crystal  method  remark  estimated Tauc gap [eV]
Ge0.58Si0.1Te0.32 glass  ML-r²SCAN with HSE06's shift  a learned potential made the glass; this method failed a lab check  0.46
Mg0.56Hf0.31Zr0.07Te0.06O1.44 glass  ML-r²SCAN with HSE06's shift  a learned potential made the glass; this method failed a lab check  4.89
Hf0.51As0.12Se0.37 glass  ML-r²SCAN with HSE06's shift  a learned potential made the glass; this method failed a lab check  2.52
amorphous Zn57W20Si15Ge8 oxide  ML-r²SCAN with HSE06's shift  a learned potential made the glass; this method failed a lab check  4.16
Hf0.48Pb0.21Ge0.2Zr0.11O1.79 glass  ML-r²SCAN with HSE06's shift  a learned potential made the glass; this method failed a lab check  4.19
Zr0.49Y0.31Mg0.2O1.645 glass  ML-r²SCAN with HSE06's shift  a learned potential made the glass; this method failed a lab check  5.29
amorphous Ge62N28Bi10 oxide  ML-r²SCAN with HSE06's shift  a learned potential made the glass; this method failed a lab check  4.55
Ge0.07Sb0.45Te0.3Se0.18 glass  ML-r²SCAN with HSE06's shift  a learned potential made the glass; this method failed a lab check  0.59
amorphous Ta60Ca40 oxynitride with 19% N  ML-r²SCAN with HSE06's shift  a learned potential made the glass; this method failed a lab check  4.04
hafnium zirconium silicon oxynitride glass (Zr/(Hf+Zr+Si) = 0.36, Si/(Hf+Zr+Si) = 0.07, N/(N+O) = 0.5)  ML-r²SCAN with HSE06's shift  a learned potential made the glass; this method failed a lab check  3.17
amorphous B72Mg28 oxynitride with 17% N  ML-r²SCAN with HSE06's shift  a learned potential made the glass; this method failed a lab check  5.85
amorphous Al74Lu20Si6 oxynitride with 50% N  ML-r²SCAN with HSE06's shift  a learned potential made the glass; this method failed a lab check  4.21